Machine-learning estimates, not calculations

surrogate HSE06 gives the nickel–nickel complex (Ni_Zn–Niᵢ) in zincblende zinc sulfide [F4̄3m, no. 216] an association energy for (Ni_Zn-Niᵢ)²⁻ from Ni_Zn²⁻ + Niᵢ⁰ (positive if bound) of 0.54 eV.

ML-HSE06 predicts that the selenium–zinc complex (Se_O–Zn_Ga) in monoclinic gallium oxide (remark: shallow levels aren't counted) has a (1+/1−) CTL below the CBM of 2.25 eV.

surrogate HSE06 gives F on O's site next to Lu on Hf's site in HfO2 [Pca21] an association energy for (F_O-Lu_Hf)¹⁺ from F_O¹⁺ + Lu_Hf⁰ (positive if bound) of 0.24 eV.

ML-HSE06 predicts that Be on C's site next to P on Si's site in 4H-SiC [P63mc] has an association energy for neutral defects (positive if bound) of 3.86 eV.

estimated HSE06 gives Ga on O's site next to In on Ti's site in anatase TiO2 [I41/amd] (remark: shallow levels aren't counted) a (2+/1−) CTL above the VBM of 2.94 eV.

ML-predicted HSE06 predicts that the manganese–sulfur complex (Mn_Si–S_O) in hafnium silicate [I4₁/amd, no. 141] (remark: shallow levels aren't counted) has a (1+/0) CTL below the CBM of 4.89 eV.

estimated r2SCAN gives Pd migration by the interstitial mechanism in La2O3 [P-3m1] (hexagonal, charge 0) a migration barrier of 0.7 eV.

estimated HSE06 gives vanadium at a substitutional site adjacent to a vacancy in diamond-cubic germanium (remark: shallow levels aren't counted) a (0/1−) CTL above the VBM of 0.09 eV.